{"compound": "amorphous Sn–As–Se (18 at.% Sn, 55 at.% As and 27 at.% Se)", "method": "ML-r2SCAN with HSE06's shift", "remark": "a learned potential made the glass; this method failed a lab check", "estimated E_g (Tauc) [eV]": 0.55}
{"compound": "Te", "space_group": "P3_121, trigonal", "system": "substitutional carbon atom (C_{Te})", "method": "ML-r2SCAN+rVV10 with HSE06 band edges", "remark": "further charges may be stable", "trap level E_t − E_v (0/-) [eV]": 0.28}